Estimates, from a fitted model

For each compound: ML-estimated band gap [eV]; ML-estimated high-frequency permittivity; ML-estimated formation enthalpy [eV/atom]; ML-estimated Debye temperature [kelvin]
K1.9Na0.1SnCl6 | 4.14, 2.73, -1.7, 180
HgAl2O4 | 3.63, 3.62, -2.6, 410
cesium yttrium cobalt sulfide (CsYCoS3) | 1.58, 4.75, -1.6, 220
K0.43Cs0.82Bi7.25Mn3.5Se15 | 0.52, 13.9, -0.53, 160
ytterbium zinc selenide (YbZnSe3) | 1.40, 7.6, -1.3, 210
lanthanum hafnium zirconium oxide (La2Hf0.23Zr1.77O7) [Fd-3m] | 4.90, 4.33, -3.9, 500
Cl5P | 3.66, 3.29, -0.75, 160
iridium ruthenium oxide (Ir0.25Ru0.75O2) | 0.48, 15.0, -1.0, 520
antimony sulfochloride | 2.27, 7.5, -0.62, 190
ZnEu2Ge2Se6O | 1.98, 6.1, -1.3, 210
thallium silver molybdenum fluoride (Tl2AgMoF6) | 2.33, 3.30, -2.0, 170
Au2TiCl2Se2O6 | 2.34, 4.66, -1.2, 210
RuI3O9 [P6_3] | 1.83, 4.96, -0.44, 250
Dy4Se3O4 | 1.81, 7.3, -3.1, 270
InGaSb0.06S1.94Se | 2.44, 5.7, -0.8, 230
Ga0.4Co0.6N | 1.05, 9.8, -0.18, 480